Machine-learning estimates, not calculations

Q: What does estimated HSE06 give for As substituting for O paired with an extra, interstitial Fe atom in β-Ga2O3 (remark: shallow levels aren't counted)?
A: The transition level above valence band (+1/0) is 2.74 eV.

Task: estimate the estimated HSE06 result for a Li_Al substitution paired with a Cl interstitial in θ-Al2O3 (remark: shallow levels aren't counted).
Answer: ε(0/-1) above the valence band maximum 1.66 eV

Task: estimate the surrogate HSE06 result for the first-neighbour pair formed by one Li atom in place of a host Al atom and Fe at a site normally held by Al in wurtzite AlN (P63mc) (remark: shallow levels aren't counted).
Answer: ε(-2/-3) referenced to the valence band edge 4.64 eV

Q: What does ML-predicted HSE06 give for Mg on the Zr site next to interstitial K in baddeleyite (ZrO2) (remark: shallow levels aren't counted)?
A: The transition level above valence band (+1/-1) is 1.13 eV.

Task: estimate the surrogate HSE06 result for the N_i-Na_i complex in monoclinic HfO2 (remark: shallow levels aren't counted).
Answer: thermodynamic 0/-2 level above the valence band 3.47 eV

Task: estimate the estimated HSE06 result for O on the C sublattice as a nearest neighbour of an extra Mn atom between lattice sites in 4H-SiC (P63mc) (remark: shallow levels aren't counted).
Answer: ε(+2/+1) − E_V 1.11 eV

Task: estimate the ML-HSE06 result for Sn at a C site paired with a K atom at an interstitial site in C (Fd-3m) (remark: shallow levels aren't counted).
Answer: +1/-1 ionization level above the VBM 5.12 eV

Task: estimate the ML-estimated HSE06 result for F occupying one O site adjacent to the O_i defect in α-quartz SiO2 (remark: shallow levels aren't counted).
Answer: ε(0/-1) − E_V 2.4 eV